These calculated values have been blurred a little, so none is exact

{"formula": "beta-Ga2O3", "sg": "C2/m", "case": "N replacing O next to Ti replacing Ga (NO–TiGa)", "xc": "approximate HSE06 hybrid DFT", "remark": "N_O–Ti_Ga(+5) may not be converged; the host may rearrange around N_O–Ti_Ga(+5)", "pair binding energy (positive if bound) for (N_{O}–Ti_{Ga})^{5+} formed from N_{O}^{4+} + Ti_{Ga}^{+} [eV]": -1.63}
{"formula": "zinc-blende ZnS", "case": "Mo diffusing interstitially, charge state 0", "xc": "approximate HSE06 hybrid DFT", "remark": "At the highest saddle the closed shell isn't the lowest electronic state; If the spin changes on the way, to 4 unpaired electrons, the barrier in r2SCAN could be as low as 0.73 eV; If the spin changes on the way, to 4 unpaired electrons, the barrier in HSE06 could be as low as 0.77 eV; If the spin changes on the way, to 2 unpaired electrons, the barrier in r2SCAN in the smaller cell could be as low as 1.20 eV", "migration barrier for 3D diffusion [eV]": 2.34}
{"formula": "monoclinic ZrO2", "case": "Ga replacing Zr next to Si replacing Zr (GaZr–SiZr)", "xc": "approximate HSE06 hybrid DFT", "pair binding energy (positive if bound) for (Ga_{Zr}–Si_{Zr})^{0} formed from Ga_{Zr}^{0} + Si_{Zr}^{0} [eV]": 1.16}
{"formula": "4H-SiC", "sg": "P63mc", "case": "S on C's site next to a vacancy of C", "xc": "approximate HSE06 hybrid DFT", "pair binding energy (positive if bound) for (S_{C}–v_{C})^{+} formed from S_{C}^{+} + v_{C}^{0} [eV]": 1.96}
{"formula": "w-AlN", "case": "Zn replacing Al next to Zn replacing Al (ZnAl–ZnAl)", "xc": "approximate HSE06 hybrid DFT", "pair binding energy (positive if bound) for neutral defects [eV]": 0.25}
{"formula": "h-BN", "sg": "P6_3/mmc", "case": "Al replacing B next to a B vacancy defect (AlB–VB)", "xc": "approximate HSE06 hybrid DFT", "remark": "Al_B–v_B(0) has rearranged away from the named sites; v_B can rearrange into a lower defect", "pair binding energy (positive if bound) for neutral defects [eV]": 2.8}
{"formula": "diamond cubic Si", "sg": "Fd-3m", "case": "substitutional Se dopant next to a F interstitial (Se_{Si}–F_{i})", "xc": "approximate HSE06 hybrid DFT", "pair binding energy (positive if bound) for (Se_{Si}–F_{i})^{+} formed from Se_{Si}^{0} + F_{i}^{+} [eV]": 1.98}
{"formula": "bixbyite Y2O3", "case": "He diffusing interstitially, charge state 0", "xc": "approximate r2SCAN meta-GGA", "migration barrier for 3D diffusion [eV]": 1.09}
{"formula": "rhombohedral AlLaO3", "sg": "R-3c", "case": "Hf replacing Al next to an Al vacancy defect (HfAl–VAl)", "xc": "approximate HSE06 hybrid DFT", "remark": "the host may rearrange around Hf_Al–v_Al(+2); the host may rearrange around v_Al(+1)", "pair binding energy (positive if bound) for (Hf_{Al}–v_{Al})^{2+} formed from Hf_{Al}^{+} + v_{Al}^{+} [eV]": 0.19}
{"formula": "hexagonal La2O3", "sg": "P-3m1", "case": "Ge on La's site next to Si on La's site", "xc": "approximate HSE06 hybrid DFT", "pair binding energy (positive if bound) for neutral defects [eV]": 3.17}
{"formula": "monoclinic HfO2", "sg": "P2_1/c", "case": "La replacing Hf next to W replacing Hf (LaHf–WHf)", "xc": "approximate HSE06 hybrid DFT", "pair binding energy (positive if bound) for (La_{Hf}–W_{Hf})^{0} formed from La_{Hf}^{-} + W_{Hf}^{+} [eV]": 0.75}
{"formula": "alpha-Al2O3", "sg": "R-3c", "case": "Ga replacing Al next to Ge replacing Al (GaAl–GeAl)", "xc": "approximate HSE06 hybrid DFT", "pair binding energy (positive if bound) for neutral defects [eV]": 0.28}
{"formula": "rock-salt TiN", "case": "C diffusing interstitially", "xc": "approximate r2SCAN meta-GGA", "migration barrier for 3D diffusion [eV]": 2.17}
{"formula": "cubic BAs", "sg": "F-43m", "case": "As on B's site next to C on As's site", "xc": "approximate HSE06 hybrid DFT", "remark": "As_B–C_As(0) can rearrange into a lower defect; As_B–C_As can rearrange into a lower defect", "pair binding energy (positive if bound) for neutral defects [eV]": 3.07}
{"formula": "zinc-blende GaAs", "sg": "F-43m", "case": "Ga on As's site next to O on As's site", "xc": "approximate HSE06 hybrid DFT", "trap level E_t − E_v (+/0) [eV]": 0.23}
{"formula": "HfSiO4", "sg": "I41/amd", "case": "B on Si's site next to Si on Hf's site", "xc": "approximate HSE06 hybrid DFT", "trap level E_t − E_v (-/2-) [eV]": 5.6}
{"formula": "MgO", "sg": "Fm-3m", "case": "N replacing O next to Na replacing Mg (NO–NaMg)", "xc": "approximate HSE06 hybrid DFT", "remark": "N_O–Na_Mg(+4) may not be converged; N_O(+4) may not be converged", "pair binding energy (positive if bound) for (N_{O}–Na_{Mg})^{4+} formed from N_{O}^{4+} + Na_{Mg}^{0} [eV]": 2.05}
{"formula": "ZrHfO4", "sg": "Pc", "case": "F replacing O next to a H interstitial (F_{O}–H_{i}), an ordered alloy", "xc": "approximate HSE06 hybrid DFT", "trap level E_t − E_v (2+/0) [eV]": 4.17}
{"formula": "Si2N2O", "sg": "Cmc2_1", "case": "B replacing Si (BSi)", "xc": "approximate HSE06 hybrid DFT", "trap level E_t − E_v (+/0) [eV]": 0.54}
{"formula": "rutile GeO2", "case": "migration of the W_{Ge}–v_{Ge} pair, charge state -2", "xc": "approximate HSE06 hybrid DFT", "migration barrier along [0 0 1] [eV]": 4.36}
{"formula": "bixbyite In2O3", "case": "migration of the Sc_{In}–v_{In} pair, charge state -3", "xc": "approximate HSE06 hybrid DFT", "migration barrier for 3D diffusion [eV]": 2.54}
{"formula": "bulk 2H-WS2", "case": "Co diffusing interstitially, charge state 0, unpaired electrons: 1", "xc": "approximate r2SCAN meta-GGA", "migration energy for two-dimensional diffusion in the (0 0 1) plane [eV]": 1.16}
{"formula": "2H-MoS2", "sg": "P63/mmc", "case": "Cl on S's site next to P on S's site", "xc": "approximate HSE06 hybrid DFT", "trap level E_t − E_v (0/-) [eV]": 1.04}
{"formula": "WC-type TaN", "case": "H diffusing interstitially", "xc": "approximate r2SCAN meta-GGA", "migration barrier along [0 0 1] [eV]": 1.46}
{"formula": "α-quartz SiO2", "sg": "P3221", "case": "C on Si's site next to N on O's site", "xc": "approximate HSE06 hybrid DFT", "remark": "the host may rearrange around C_Si–N_O(+1)", "trap level E_t − E_v (+/0) [eV]": 2.24}
{"formula": "diamond (C)", "case": "substitutional Ge dopant next to a C self-interstitial (Ge_{C}–C_{i})", "xc": "approximate HSE06 hybrid DFT", "trap depth E_c − E_t (+/0) [eV]": 4.92}
{"formula": "C-type Sc2O3", "case": "H interstitial (H_{i})", "xc": "approximate HSE06 hybrid DFT", "trap level E_t − E_v (+/-) [eV]": 3.31}
{"formula": "rhombohedral YOF", "case": "migration of the Fe_{Y}–v_{Y} pair, charge state -3, unpaired electrons: 5", "xc": "approximate HSE06 hybrid DFT", "migration energy for two-dimensional diffusion in the (0 0 1) plane [eV]": 2.86}
{"formula": "wurtzite GaN", "case": "Fe diffusing interstitially, charge state +2, unpaired electrons: 4", "xc": "approximate HSE06 hybrid DFT", "migration energy for two-dimensional diffusion in the (0 0 1) plane [eV]": 1.04}
{"formula": "zinc-blende SiGe", "sg": "F-43m", "case": "P on Ge's site next to a vacancy of Ge, an ordered alloy", "xc": "approximate HSE06 hybrid DFT", "remark": "P_Ge–v_Ge(0) can rearrange into a lower defect; P_Ge–v_Ge can rearrange into a lower defect; v_Ge(-1) can rearrange into a lower defect", "pair binding energy (positive if bound) for (P_{Ge}–v_{Ge})^{0} formed from P_{Ge}^{+} + v_{Ge}^{-} [eV]": 0.32}
{"formula": "fcc Ni", "case": "migration of the Cr_{Ni}–v_{Ni} pair", "xc": "approximate r2SCAN meta-GGA", "migration barrier for 3D diffusion [eV]": 1.33}
{"formula": "CuAu-I ordered GaInAs2", "sg": "P-4m2", "case": "Sn replacing In next to an As vacancy defect (SnIn–VAs), an ordered alloy", "xc": "approximate HSE06 hybrid DFT", "pair binding energy (positive if bound) for neutral defects [eV]": 0.25}